Surrogate-model predictions

formula, space group, system, theory, result
"Hf0.5Zr0.5O2 in hafnia's polar orthorhombic form, with Hf and Zr in alternate (001) planes", -, one Cu atom in place of a host Hf atom and Al occupying one Zr site on neighbouring sites, ML-estimated HSE06, binding energy for Al_Zr(-1) + Cu_Hf(-2) → Al_Zr–Cu_Hf(-3) 0.15 eV
beta-Si3N4, -, nearest-neighbor pair of an O interstitial and a S_N substitution, ML-estimated HSE06, fixed-charge binding energy (q = -3) 0.11 eV
zinc-blende ZnSe, F-43m, nearest-neighbor pair of phosphorus replacing a selenium atom and an O_Se substitution, ML-predicted HSE06, energy gain upon O_Se(0) + P_Se(+1) → O_Se–P_Se(+1) 0.26 eV
wurtzite ZnO, P63mc, first-neighbour pair formed by one C atom in place of a host Zn atom and a single N atom replacing O, surrogate HSE06, pair binding energy (C_Zn(+2) + N_O(+2) → C_Zn–N_O(+4)) 1.25 eV
molybdenite (MoS2), P63/mmc, Si_Mo-Y_Mo pair, surrogate HSE06, neutral complex dissociation energy 0.64 eV
monoclinic HfO2, -, complex of substitutional Ta on the Hf site and Nb substituting for Hf at nearest-neighbour separation, ML-HSE06, stabilization energy of the pair in Nb_Hf(0) + Ta_Hf(+1) → Nb_Hf–Ta_Hf(+1) 0.06 eV
rutile SnO2, P42/mnm, "complex of interstitial Cu and an extra, interstitial H atom", ML-predicted HSE06, binding energy with the Fermi level at mid-gap -0.27 eV
"crystalline InGaZnO4, with Ga and Zn ordered in rows", -, Al on In's site next to As on O's site, estimated HSE06, energy released by the reaction Al_In(0) + As_O(0) → Al_In–As_O(0) 0.43 eV
3C-GaP, -, nearest-neighbour configuration of the Cr interstitial and the Be-on-Ga substitution, estimated HSE06, E_B (neutral) 2.16 eV
α-quartz SiO2, -, F_i-O_i complex, ML-estimated HSE06, charge-neutral pair binding energy 1.91 eV
α-CaF2, -, O substituting for F paired with Re occupying one Ca site at nearest-neighbour distance, ML-estimated HSE06, binding energy in the neutral charge state 3.78 eV
4H-SiC, -, La at a site normally held by C with the H_i defect as its nearest neighbour, ML-estimated HSE06, charge-neutral pair binding energy 2.48 eV
monoclinic Ga2O3, -, complex of a Li_Ga substitution and Re at a Ga site, ML-HSE06, energy released by the reaction Li_Ga(-1) + Re_Ga(+2) → Li_Ga–Re_Ga(+1) 2.3 eV
hafnon (HfSiO4), -, Ge_Si-V_Si pair, surrogate HSE06, "complex binding energy, Ge_Si(0) + v_Si(-4) → Ge_Si–v_Si(-4) 0 eV"
wurtzite GaN, -, 1NN complex of one C atom in an interstitial position with W occupying one Ga site, ML-predicted HSE06, binding energy of the complex formed via W_Ga(+1) + C_i(+1) → W_Ga–C_i(+2) 1.05 eV
α-Al2O3, -, substitutional F on the O site directly beside Mn on the Al sublattice, surrogate HSE06, complex binding energy with E_F at the valence band's top -0.86 eV